a ZnMn$_2$Zr$_6$(116) slab (I4/mmm) was studied in ML-DFT-LDA, where its surface formation energy equals 1.97 J m-2.
an AlMn$_8$Zr$_3$(01$\bar{1}$3) slab (P3m1) was studied in ML-r2SCAN meta-GGA, where its surface formation energy equals 1.88 J m-2.
an AgSr$_2$O$_2$Cl(01$\bar{1}$8) slab (R$\bar{3}$m) was studied in ML-r2SCAN+rVV10, where its surface formation energy equals 0.65 J m-2.
Within ML-r2SCAN meta-GGA, the (21-34) surface of Ti3OI (R-3) is found to have a surface formation energy of 0.66 J m-2.
Within ML-r2SCAN+rVV10, a Fe$_2$Cu$_2$TeSe$_3$(11$\bar{1}$) slab (C2) is found to have a surface formation energy of 0.52 J m-2.
a Pa$_2$AsON(0001) slab (P3m1) was studied in ML-r2SCAN meta-GGA, where its surface formation energy equals 1.23 J m-2.
an I(110) slab (C2/m) was studied in ML-r2SCAN+rVV10, where its surface formation energy equals 0.15 J m-2.
a NbTiMg$_2$O$_5$N(001) slab (Pbca) was studied in ML-r2SCAN meta-GGA, where its surface formation energy equals 1.16 J m-2.
Within ML-r2SCAN+rVV10, the (010) surface of Na5MoSbSe8 (Pnc2) is found to have a surface formation energy of 0.28 J m-2.
a La$_4$As$_3$O$_4$(120) slab (Amm2) was studied in ML-r2SCAN meta-GGA, where its surface formation energy equals 0.72 J m-2.
Within ML-r2SCAN meta-GGA, a ZrPbZn$_2$O$_6$(110) slab (P4mm) is found to have a surface formation energy of 0.89 J m-2.
a HgNi$_3$Mg$_2$P$_6$O$_{21}$(100) slab (P2$_1$2$_1$2) was studied in ML-r2SCAN+U, where its surface formation energy equals 0.89 J m-2.
a Ba$_5$Sb$_2$O$_2$(013) slab (Ima2) was studied in ML-r2SCAN meta-GGA, where its surface formation energy equals 0.51 J m-2.
Within ML-r2SCAN meta-GGA, a NbTiYO$_6$(11$\bar{2}$) slab (Cm) is found to have a surface formation energy of 1.00 J m-2.
The (01-15) surface of PtIn2Se5 (R-3m) was studied in ML-r2SCAN+rVV10, where its surface formation energy equals 0.50 J m-2.
Within ML-r2SCAN meta-GGA, a SnGa$_2$MgN$_4$(101) slab (P$\bar{4}$2$_1$c) is found to have a surface formation energy of 2.16 J m-2.